Neural-network predictions for possibly hypothetical materials (not simulated directly):

## (110) ordered HgGe0.5Si0.5P2 surface (space group I-4, tetragonal)
an ML model of the study of adsorption in HSE06 (starting from r2SCAN's structures) results
adsorption energy of O by HSE06: -0.10 eV

## (001) ZrSe2S surface (space group P21/m, monoclinic)
an ML model of the study of adsorption in HSE06 (starting from r2SCAN+rVV10's structures) results
adsorption energy of CO by HSE06: -0.04 eV